Estimates from a network trained on simulations for known or invented materials.

With ML-r2SCAN+rVV10, we obtain for a-La0.56Al0.44O0.947N0.368 (remark: a learned potential made the glass) a formation energy of -2.89 eV/atom.
With ML-r2SCAN, we obtain for the TiCoIrGa (111) surface in F-43m, no. 216 a work function of 4.11 eV.
Calculations on the (110) surface of La8Sc4C3N3 in F-43m with ML-BEEF-vdW, on RPBE's structures yield an adsorption energy of OH by BEEF-vdW of -2.62 eV.
With ML-HSE06 + spin-orbit coupling, we obtain for the interface of SiGe (Ge content 84.375%) with Zn0.4375Cd0.1875Mg0.375S on a (001) Si0.25Ge0.75 substrate (remark: this method failed a lab check) a hole barrier from the first layer into the second of 2.26 eV.